Estimates, from a fitted model

For each compound: ML-estimated Debye temperature [kelvins]; ML-estimated enthalpy of formation from the elements [eV/atom]; ML-estimated melting temperature [K]; ML-estimated volume per atom [Å³]; ML-estimated linear thermal expansion coefficient [10⁻⁶/K]
Y8Fe2Mo4 228 -0.04 1200 24 10.6
Cs0.8K0.2I 122 -1.79 850 48 47.9
HfNbTiWZr 222 -0.09 1800 19.3 6.7
Mn2.1Y0.05Ir5B2 298 -0.35 1800 12.4 9.2
CaSmCoClO3 358 -2.81 1700 14.7 13.8
NaLiH4S2N2O6 374 -1.24 600 10.7 27.9
Sr3CrO 236 -1.10 1300 28 17.9
EuBr2Si2 207 -1.26 1000 27 17.8
Zr2Mo 248 -0.10 1800 20 7.4
Ta4Al20Bi 423 -0.19 1500 16.9 12.4
RbHgI3 100 -0.88 570 43 32.9
CeSe3Si 221 -1.43 1500 26 12.0
Mo3Pt7 345 -0.26 2000 14.9 8.0
V0.15Ta0.85 251 0.00 2600 17.5 7.1
Hf2ZrSi2 380 -0.92 2700 18.1 8.3
Ni0.94Fe0.06CoP 445 -0.55 1400 11.1 12.6